| formula | functional | remark | n-type Schottky barrier height [eV] |
|---|---|---|---|
| ZrOs/InGaP2(110) metal-semiconductor junction | ML-r2SCAN with HSE06 band edges | this method failed a lab check | 0.7 |
| CuAl/InAlP2(001) metal-semiconductor junction | ML-r2SCAN with HSE06 band edges | this method failed a lab check | 1.1 |
| TiIr/c-BN(001) metal-semiconductor junction | ML-r2SCAN with HSE06 band edges | this method failed a lab check | 3.4 |
| Nb3Ir/Si(100) metal-semiconductor junction | ML-r2SCAN with HSE06 band edges | this method failed a lab check | 0.4 |
| LaZn on ZnO(000-1) | ML-r2SCAN with HSE06 band edges | this method failed a lab check | -0.1 |
| AuPb2/AlN(0001) metal-semiconductor junction | ML-r2SCAN with HSE06 band edges | this method failed a lab check | 2.1 |
| LaNi3 on β-Ga2O3(100) | ML-r2SCAN with HSE06 band edges | this method failed a lab check | 0.1 |
| ZrC/Si(110) metal-semiconductor junction | ML-r2SCAN with HSE06 band edges | this method failed a lab check | 0.5 |
| ScAu/GaN(0001) metal-semiconductor junction | ML-r2SCAN with HSE06 band edges | this method failed a lab check | 1.0 |
| Nb6C5/In2AsP(001) metal-semiconductor junction | ML-r2SCAN with HSE06 band edges | this method failed a lab check | -0.1 |
| NbAl3/diamond(100) metal-semiconductor junction | ML-r2SCAN with HSE06 band edges | this method failed a lab check | 4.3 |
| LuB2/Ge(110) metal-semiconductor junction | ML-r2SCAN with HSE06 band edges | this method failed a lab check | 0.5 |